These calculated values have been blurred a little, so none is exact

With approximate HSE06, we obtain for Ca on the Al sublattice as a nearest neighbour of the F-on-O substitution in alpha-Al2O3 (space group R-3c) a ε(+1/0) referenced to the valence band edge of 0.45 eV. With approximate HSE06, we obtain for the nearest-neighbour pair of B at a site normally held by Mg and N occupying one O site in MgO (space group Fm-3m) a binding energy (positive if they attract) (B_Mg(-1) + N_O(-1) → B_Mg–N_O(-2)) of 1.88 eV. With approximate HSE06, we obtain for the O-on-As substitution directly beside As occupying one Ga site in zinc-blende GaAs (space group F-43m) (remark: at or just beyond a band edge in HSE06) a -1/-3 ionization level above the VBM of 1.35 eV. With approximate HSE06, we obtain for a nearest-neighbor pair of substitutional boron on the silicon sublattice and an aluminum atom occupying a silicon site in HfSiO4 (space group I41/amd) (remark: Al_Si–B_Si can rearrange into a lower defect) a binding energy (positive if they attract) (Fermi level at the conduction band's bottom) of -0.29 eV. With approximate HSE06, we obtain for Al on Zr's site next to Ca on Zr's site in monoclinic ZrO2 (remark: the host may rearrange around Al_Zr–Ca_Zr(-1); the host may rearrange around Ca_Zr(0)) a fixed-charge binding energy for Al_Zr(-1) + Ca_Zr(0) → Al_Zr–Ca_Zr(-1) of 1.63 eV. Calculations on the +1 state of interstitial H atoms in ZnO (space group P63mc) (wurtzite) with approximate r2SCAN yield a migration barrier (in all three dimensions) of 0.87 eV. Calculations on an empty O lattice site immediately neighbouring a vacancy left by a missing O atom in litharge-type SnO with approximate HSE06 yield a binding energy (positive if they attract) (v_O(0) + v_O(0) → v_O–v_O(0)) of 1.06 eV. With approximate HSE06, we obtain for a vacancy on the Ge site next to a H atom at an interstitial site in zinc-blende SiGe (space group F-43m) (an ordered alloy) (remark: v_Ge–H_i(+1) can rearrange into a lower defect; v_Ge–H_i(0) can rearrange into a lower defect; at or just beyond a band edge in HSE06) a charge transition level (+1/0) below the conduction band minimum of 0.7 eV. Calculations on the O_N-H_i complex in orthorhombic Si2N2O with approximate HSE06 (remark: O_N–H_i(+2) is lower with its parts further apart) yield a Fermi-level-dependent binding energy at the valence band's top of -0.64 eV. Calculations on substitutional S on the O sublattice paired with a Sc_Hf substitution in baddeleyite-type HfO2 with approximate HSE06 (remark: a level of S_O–Sc_Hf may be missing) yield a binding energy (positive if they attract) (S_O(0) + Sc_Hf(-1) → S_O–Sc_Hf(-1)) of 0.3 eV. With approximate HSE06, we obtain for the V_Ga defect with substitutional Hf on the Ga site as its nearest neighbour in β-Ga2O3 (remark: Hf_Ga–v_Ga can rearrange into a lower defect) a location of ε(0/-2) above the valence band edge of 2.4 eV. With approximate r2SCAN, we obtain for gallium migration by the interstitial mechanism in SiO2 (space group P3221) (α-quartz, charge +1) an energy barrier for diffusion (excluding formation) (along [0 0 1]) of 0.1 eV.